AsGa2K [R-3m, rhombohedral]
functional: ML-r²SCAN+rVV10
density: 4.3 g/cm³